Surrogate-model predictions

According to estimated r2SCAN+rVV10, TiSi₂ (021) [Cmcm] covered by cubic YMg (110) has a work of separation of 2.7 J/m².
According to estimated r2SCAN+rVV10, CaFe2O4-type SrIn₂O₄ (101) covered by monoclinic TaS₃ (10-1) (remark: this method failed a lab check: work of separation) has a work of separation of 0.42 J/m².
At the estimated r2SCAN+rVV10 level, P63/mmc Cr2AlC(10-10) on Cmcm ScSi(111) shows a work of separation of 2.08 J/m².
At the estimated r2SCAN+rVV10 level, Tl(0001) on YAlO3(010) (orthorhombic perovskite structure) (remark: this method failed a lab check: a work of adhesion's change between two substrates) shows a work of separation of 1.11 J/m².
At the estimated r2SCAN+rVV10 level, orthorhombic PdSi (101) covered by fcc Co (100) shows a work of separation of 3.73 J/m².
According to estimated r2SCAN+rVV10, rhombohedral CuInO₂ (11-20) covered by hexagonal Ru (0001) (remark: this method failed a lab check: work of separation) has a work of separation of 1.86 J/m².
According to estimated r2SCAN+rVV10, monoclinic SrBi₂O₄ (100) covered by rock-salt InTe (110) (remark: this method failed a lab check: work of separation) has a work of separation of 0.33 J/m².
At the estimated r2SCAN+rVV10 level, rhombohedral Sr₂NI (0001) covered by rhombohedral Sr₂NBr (0001) shows a work of separation of 1.1 J/m².
At the estimated r2SCAN+rVV10 level, cubic CsCl (110) covered by perovskite SrBiO₃ (011) shows a work of separation of 0.4 J/m².
At the estimated r2SCAN+rVV10 level, β-NaN₃ (01-12) covered by tetragonal Y₂BiO₂ (101) (remark: this method failed a lab check: work of separation) shows a work of separation of 0.61 J/m².
At the estimated r2SCAN+rVV10 level, Fm-3m ZrO2(110) on Fd-3m Lu2Ti2O7(100) shows a work of separation of 1.77 J/m².
According to estimated r2SCAN+rVV10, cubic LaMg₂ (111) covered by cubic MgPd (110) has a work of separation of 2.11 J/m².
At the estimated r2SCAN+rVV10 level, cubic YH₂ (110) covered by tetragonal HfH₂ (101) shows a work of separation of 1.48 J/m².
At the estimated r2SCAN+rVV10 level, X₁-La₂SiO₅ (100) covered by tetragonal MnIr (110) (remark: this method failed a lab check: work of separation) shows a work of separation of 1.31 J/m².
According to estimated r2SCAN+rVV10, I-42m Cu2ZnSiTe4(110) on F-43m AlAs(110) has a work of separation of 0.87 J/m².
At the estimated r2SCAN+rVV10 level, cubic Rb₂SnCl₆ (100) covered by bcc Nb (100) (remark: this method failed a lab check: work of separation) shows a work of separation of 0.56 J/m².
According to estimated r2SCAN+rVV10, Rh (111) in contact with MoB₂ (10−14) (rhombohedral MoB₂ type) (remark: this method has passed no lab check, and failed one on pairs that react) has a work of separation of 4.34 J/m².
At the estimated r2SCAN+rVV10 level, anti-ThCr2Si2-type Gd₂BiO₂ (101) covered by tetragonal NbAs (001) shows a work of separation of 2.3 J/m².
At the estimated r2SCAN+rVV10 level, hexagonal BeO (10-10) covered by tetragonal MgSiAs₂ (110) shows a work of separation of 0.98 J/m².
At the estimated r2SCAN+rVV10 level, cubic Cs₂GeF₆ (110) covered by orthorhombic Rh₂S₃ (001) shows a work of separation of 0.4 J/m².
At the estimated r2SCAN+rVV10 level, cubic BN (100) covered by cubic CaS (100) shows a work of separation of 0.85 J/m².
According to estimated r2SCAN+rVV10, cubic LaMg₂ (100) covered by fcc Pd (100) has a work of separation of 3.9 J/m².
According to estimated r2SCAN+rVV10, hexagonal SrAgP (10-10) covered by fcc Rh (110) (remark: this method failed a lab check: work of separation) has a work of separation of 2.23 J/m².
According to estimated r2SCAN+rVV10, orthorhombic Ti₆Ge₅ (010) covered by cubic ScB₁₂ (100) has a work of separation of 3.28 J/m².
At the estimated r2SCAN+rVV10 level, cubic YN (100) covered by β′-TaRu (110) (remark: this method failed a lab check: work of separation) shows a work of separation of 2.87 J/m².
According to estimated r2SCAN+rVV10, rhombohedral KTbS₂ (0001) covered by rhombohedral PdCoO₂ (0001) (remark: this method failed a lab check: work of separation) has a work of separation of 0.9 J/m².
According to estimated r2SCAN+rVV10, hexagonal K₃P (10-10) covered by fcc Pt (100) (remark: this method failed a lab check: work of separation) has a work of separation of 1.16 J/m².
According to estimated r2SCAN+rVV10, Al₃Sc (111) in contact with HfN (001) (rock salt type) (remark: this method has passed no lab check, and failed one on pairs that react) has a work of separation of 2.09 J/m².
According to estimated r2SCAN+rVV10, cubic ZnS (110) covered by rhombohedral NaLuS₂ (10-14) has a work of separation of 0.72 J/m².
At the estimated r2SCAN+rVV10 level, orthorhombic CaCl₂ (010) covered by orthorhombic Ta₃N₅ (001) shows a work of separation of 0.57 J/m².
At the estimated r2SCAN+rVV10 level, monoclinic SrAl₄O₇ (100) covered by cubic TiIr₃ (111) (remark: this method failed a lab check: work of separation) shows a work of separation of 1.35 J/m².
At the estimated r2SCAN+rVV10 level, B1 KI (100) covered by rhombohedral BaTiF₆ (01-12) shows a work of separation of 0.29 J/m².